Machine-learning estimates, not calculations

4H-SiC, Sb at a site normally held by Si as a nearest neighbour of N occupying one C site | ML-estimated HSE06 | complex binding energy, N_C(+1) + Sb_Si(+1) → N_C–Sb_Si(+2) -0.71 eV
monoclinic HfO2, nearest-neighbour pair of the Fe interstitial and the Hf vacancy | ML-HSE06 | complex binding energy for total charge -4 1.58 eV